At the ML-r²SCAN level, the Bi–Tl antisite pair in bismuth thallium sulfide Bi3Tl5S12 in C2/m, No. 12 (charge: 0) shows a site-exchange energy for two neighboring atoms of 0.16 eV. According to ML-HSE06 on a learned potential's paths, Zn migration by the vacancy mechanism in Ho2ZnS4 in Pnma (charge: 3, path: the easiest) has a migration barrier of 1.13 eV. According to ML-r²SCAN with HSE06's shift, melt-quenched amorphous Sb-Te-Se-Ge (30 at.% Te, 16 at.% Se and 7 at.% Ge, balance Sb) (remark: a learned potential made the glass; this method failed a lab check) has a predicted optical band gap Eg from the Tauc plot of 0.53 eV. At the ML model of a dielectric-dependent hybrid with spin–orbit coupling level, the β-In0.25Al0.75GaO3/β-In0.5Al0.5GaO3 interface, pseudomorphic on β-Al0.75In0.5Ga0.75O3(001) (remark: this method failed a lab check) shows an Ec(β-Al0.5In0.5GaO3) - Ec(β-Al0.75In0.25GaO3) of -0.39 eV.